Surrogate-model predictions for possibly hypothetical materials

crystal, space group, system, theory, remark, formation energy with Fermi level in mid gap [eV]
rhombohedral Te₃As₂Se₆, R3̄m, "point defect v_Se, in the growth that favours it most", ML-r2SCAN+rVV10 with HSE06 band edges, further charges may be stable, 0.50